Estimates for ideal, clean interfaces

1. Hf$_{5}$Ge$_{3}$(0001) (P6$_{3}$/mcm)/barium chloride (001) (Pnma): ML-r2SCAN+rVV10 (remark: this method failed a lab check: work of separation) W$_{sep}$ 0.99 J/m^2
2. TiTc(110) (Pm-3m)/indium niobate (110) (P2/c): ML-r2SCAN+rVV10 (remark: this method failed a lab check: work of separation) W$_{sep}$ 2.41 J/m^2
3. Cs$_{2}$HgO$_{2}$(001) (I4/mmm)/lead chloride (100) (Pnma): ML-r2SCAN+rVV10 W$_{sep}$ 0.2 J/m^2
4. indium(101) in contact with hafnium disilicide (111) (C49 structure): ML-r2SCAN+rVV10 (remark: this method has passed no lab check, and failed one on pairs that react) W$_{sep}$ 1.39 J/m^2
5. Ca$_{3}$Ti$_{2}$O$_{7}$(100) (Cmc2$_{1}$)/Ga$_{2}$AsP(100) (P-4m2) [zincblende (110)]: ML-r2SCAN+rVV10 W$_{sep}$ 0.9 J/m^2
6. Pbam Ti9Se2(100) on I41/a CaWO4(112): ML-r2SCAN+rVV10 (remark: this method failed a lab check: work of separation) W$_{sep}$ 2.15 J/m^2
7. P6/mmm TiB2(0001) on R-3m B6As(01-12): ML-r2SCAN+rVV10 (remark: this method failed a lab check: work of separation) W$_{sep}$ 5.24 J/m^2
8. rubidium tetrafluoroaluminate (001) (P4/mbm)/lutetium titanate (100) (Fd-3m): ML-r2SCAN+rVV10 W$_{sep}$ 0.22 J/m^2
9. titanium aluminum carbide 312 (0001) (P6$_{3}$/mmc)/Co$_{2}$FeSi(110) (Fm-3m): ML-r2SCAN+rVV10 W$_{sep}$ 4.69 J/m^2
10. Pm-3n Nb3Pt(100) on I41/a SrMoO4(001): ML-r2SCAN+rVV10 (remark: this method failed a lab check: work of separation) W$_{sep}$ 2.22 J/m^2
11. chrome carbide (001) (Pnma)/scandium monogermanide (010) (Cmcm): ML-r2SCAN+rVV10 W$_{sep}$ 3.2 J/m^2
12. Cu3Au(111) on Ta-ended Ta2B(001) (CuAl2 structure): ML-r2SCAN+rVV10 (remark: this method has passed no lab check, and failed one on pairs that react) W$_{sep}$ 3.99 J/m^2
13. strontium manganite (100) (Pm-3m)/copper tantalum sulfide (110) (P-43m): ML-r2SCAN+rVV10 W$_{sep}$ 1.06 J/m^2
14. nickel ditelluride (0001) (P-3m1)/Nb$_{2}$Se(100) (C2/m): ML-r2SCAN+rVV10 W$_{sep}$ 1.29 J/m^2
15. calcium tungstate (112) (I4$_{1}$/a)/tantalum pentoxide (110) (C2/c): ML-r2SCAN+rVV10 W$_{sep}$ 0.75 J/m^2
16. pentaniobium trisilicide (100) (I4/mcm)/LuRh$_{2}$(100) (Fd-3m): ML-r2SCAN+rVV10 W$_{sep}$ 4.39 J/m^2
17. Cmcm YGe3(010) on C2/m Sr2Ru3O10(10-1): ML-r2SCAN+rVV10 W$_{sep}$ 4.47 J/m^2
18. Pm-3m YPd3(100) on I4/mmm Ba2ZnN2(101): ML-r2SCAN+rVV10 (remark: this method failed a lab check: work of separation) W$_{sep}$ 0.94 J/m^2
19. Cu$_{3}$Sn(001) (Pmmn)/Nb$_{3}$Au(100) (Pm-3n): ML-r2SCAN+rVV10 W$_{sep}$ 3.02 J/m^2
20. CuZn(110) on CaO(110) (rock salt structure): ML-r2SCAN+rVV10 (remark: this method failed a lab check: a work of adhesion's change between two substrates) W$_{sep}$ 1.41 J/m^2
21. Cmcm YSi(111) on P-3m1 ThCu2P2(0001): ML-r2SCAN+rVV10 (remark: this method failed a lab check: work of separation) W$_{sep}$ 1.71 J/m^2
22. titanium monosilicide (110) (Pnma)/indium(110) (I4/mmm): ML-r2SCAN+rVV10 W$_{sep}$ 1.66 J/m^2
23. Pt$_{2}$B(0001) (P6$_{3}$/mmc)/chromium monoboride (111) (Cmcm): ML-r2SCAN+rVV10 W$_{sep}$ 3.53 J/m^2
24. osmium(0001) in contact with thorium dioxide (111) (fluorite structure): ML-r2SCAN+rVV10 (remark: this method failed a lab check: a work of adhesion's change between two substrates) W$_{sep}$ 1.21 J/m^2